A fitted model's guesses for possibly hypothetical materials (not first-principles results):

P21/m MoTe2 (001) deposited on P63mc BeO (10-10) was studied in ML-r²SCAN+rVV10, where its minimum interfacial distance equals 3.19 angstrom.
Within ML-r²SCAN, orthorhombic RbPtScSSe2 in Cmcm, no. 63 is found to have a hole effective mass along the c axis of 1.65 m₀.
Within ML-r²SCAN+U, tetragonal PbF4 (lead(IV) fluoride) in I41/a, no. 88 (at 300 K) is found to have a heat capacity at constant volume (Cv) of 2.71 MJ/(m³ K).
Within ML-r²SCAN, SbLa5Al3 in P63/mcm is found to have a C12 of 34 GPa.
Within ML-r²SCAN, Sr2SnN2 in Cmce is found to have an imaginary part of the interband dielectric function at 5 eV of 5.59.
monoclinic RbGeClF2 in P21/m, no. 11 was studied in ML-r²SCAN+rVV10, where its DOS effective mass md* of the conduction band equals 2.7 m₀.
Within ML-r²SCAN+rVV10, LiRuH2Cl8 in C2/m is found to have a ΔE to next VB (same spin) of 0.078 eV.
Sn(100) on ZnTiO3(0001) (ilmenite structure) was studied in ML-r²SCAN+rVV10, where its interfacial separation equals 2.24 angstrom.
Within ML-r²SCAN+U, tetragonal Ga2SiWO6 in I-42m, no. 121 (at 300 K) is found to have an anharmonic phonon linewidth as a percentage of phonon frequency (weighted by heat capacity) of 5.47.
Within ML-r²SCAN, C40 HfSn2 is found to have an imaginary part of the interband dielectric function at 0.75 eV of 33.0.
tetragonal ZnNiPd in I4mm, no. 107 was studied in ML-r²SCAN, where its volume-normalised absorption cross-section of a small spherical particle in water over 400–700 nm equals 20.6 μm²/μm³.
Within ML-r²SCAN, tetragonal CaPd2GeSi in I4mm, no. 107 is found to have a reflectivity (633 nm) of 63.4 %.
Within ML-r²SCAN, triclinic La36WMo5O72 in P-1, no. 2 is found to have a valence band DOS mass of 9.0 m₀.
tetragonal TiMoMnP2 in I-4m2, no. 119 was studied in ML-r²SCAN, where its imaginary part of the interband dielectric function at 3 eV equals 15.0.
Within ML-r²SCAN+rVV10, tetragonal Ag4Ge in I4/m, no. 87 is found to have a DOS(EF) of 0.259 per eV per atom.
orthorhombic Sc2Co2Si4Mo in Cmmm, no. 65 was studied in ML-r²SCAN, where its reflectivity (550 nm) equals 47.4 %.
Cu on the Ca site (CuCa) in trigonal CaCu2S2 in P-3m1, no. 164 (in the growth that favours it most) was studied in ML-r²SCAN with HSE06 band edges (remark: further charges may be stable), where its E_f(q = -1, EF = E_VBM) equals 1.13 eV.
Within ML-r²SCAN+rVV10, orthorhombic La4Ni in Cmce, no. 64 is found to have a C66 of 12.7 GPa.
Within ML-r²SCAN, monoclinic KRb3Al3Cu2P5 in P21/c, no. 14 is found to have a valence band DOS mass of 3.50 m₀.
Mo2(PO4)3 in P1 was studied in ML-r²SCAN+U, where its estimated band gap volume deformation potential equals -0.24 eV.
Within ML-r²SCAN + SOC, orthorhombic Tl3InSn3Cl3F7 in P212121, no. 19 is found to have a linear-in-k valence-band spin-splitting parameter of 0.0902 eV Å.
Within ML-r²SCAN, monoclinic Li4Sr3Ge2N6(11-1) surface in C2/m, no. 12 is found to have an estimated electronic band gap of the surface of 1.56 eV.
Within ML-r²SCAN+U and HSE06, triclinic PSc2VO6 in P1, no. 1 is found to have a highest infrared intensity among the vibrational modes of 1395 km/mol.
tetragonal Ti4Mo3Cu in P4/mmm, no. 123 was studied in ML-r²SCAN, where its transport spin polarization equals 2 %.